Please note that all values here are machine-learned estimates of the indicated method's results, not actual calculations or measurements. Some random noise has been added.

As for Mg occupying one Si site where LaGe meets Si(111) (remark: an idealized interface), the energy of segregation (dopant at the optimal interface site minus dopant in the semiconductor) with estimated DFT-r2SCAN comes out at -2.8 eV.
As for the Au_i defect trapped by a vacancy with two Ga on neighbouring lattice sites in diamond cubic Si (Fd-3m) (remark: all defects neutral), the binding energy of the added interstitial with estimated DFT-HSE06 comes out at about 4.7 eV.
For the E_b for neutral pair from neutral constituents (energy cost of separating the pair) of the Na-W pair (Na_i–W_i) in zinc-blende Si0.5Ge0.5 (F-43m, an ordered alloy), estimated DFT-HSE06 yields 0.7 eV.
Our estimated DFT-r2SCAN estimate of the impurity-modified work of separation for the Rh(111)/MgO(110) (rock salt structure) boundary decorated with H at an areal density of 3.2 nm^-2 (remark: not checked against measurements) is 1.6 J/m^2.
In the estimated DFT-r2SCAN description of interstitial Ti at the junction of Ni₃Ge and Si(110) (remark: an idealized interface), the solute segregation energy (energy with the dopant at its preferred interface site less that with it in the semiconductor) is about -2.0 eV.
The table lists the estimated r²SCAN+rVV10 work of separation (relaxed separated slabs minus the joined interface, per unit area, with the impurity on its preferred side) for NiAl(110) deposited over 11.3 atoms of S per square nanometre on CoSi(001) (FeSi structure) (remark: this method has passed no lab check, and failed one on pairs that react) as 1.4 J/m^2.
